# Properties predicted by machine learning for known or invented materials (not simulated directly)

Within ML-r2SCAN, the crystalline W3ZrC4/a-HfO2 interface (remark: a learned potential made the glass) is found to have a rigid work of separation of 1.8 J/m^2.
the crystalline WVC2/a-Al2O3 interface, with 2 O/nm² at the interface was studied in ML-r2SCAN (remark: a learned potential made the glass), where its rigid work of separation equals 1.9 J/m^2.
the Cr3Ni/a-Al2O3 interface was studied in ML-r2SCAN (remark: a learned potential made the glass), where its rigid work of separation equals 2.1 J/m^2.
the crystalline BaZr/a-Al2O3 interface, with 2 O/nm² at the interface was studied in ML-r2SCAN (remark: a learned potential made the glass), where its rigid work of separation equals 2.8 J/m^2.
Within ML-r2SCAN, Sn3W on amorphous SiO2 (remark: a learned potential made the glass) is found to have a rigid work of separation of 0.1 J/m^2.
Within ML-r2SCAN, the crystalline PdYN2/a-Al2O3 interface, with 4.5 O/nm² at the interface (remark: a learned potential made the glass) is found to have a rigid work of separation of 3.0 J/m^2.
Within ML-r2SCAN, the Hf3W/a-HfO2 interface (remark: a learned potential made the glass) is found to have a rigid work of separation of 3.8 J/m^2.
Within ML-r2SCAN, the crystalline silicon/a-Al2O3 interface, with 4.5 O/nm² at the interface (remark: a learned potential made the glass) is found to have a rigid work of separation of 2.4 J/m^2.